Machine-learning estimates, not calculations

Within surrogate HSE06, substitutional Ni on the Ti site paired with a Cl interstitial defect in anatase TiO₂ [I4₁/amd] (remark: shallow levels aren't counted) is found to have a (+1/+2) double donor level below the conduction band of 3.02 eV. Within ML-HSE06, a F interstitial defect paired with a vanadium interstitial defect in monoclinic HfO₂ (remark: shallow levels aren't counted) is found to have a (-1/0) acceptor level below the conduction band of 1.41 eV. Substitutional Re on the Zr site paired with substitutional Sr on the Zr site in monoclinic ZrO₂ [P2₁/c] was studied in surrogate HSE06 (remark: shallow levels aren't counted), where its (-2/-1) double acceptor level below the conduction band equals 1.11 eV. Within estimated HSE06, substitutional Mo on the Ga site paired with a Ga interstitial in monoclinic Ga₂O₃ (remark: shallow levels aren't counted) is found to have a (+4/+5) transition level below the conduction band of 3.01 eV. Within ML-HSE06, substitutional As on the Si site paired with antisite Si on the O sublattice in alpha-quartz SiO₂ (remark: shallow levels aren't counted) is found to have a (-1/0) acceptor level below the conduction band of 3.05 eV.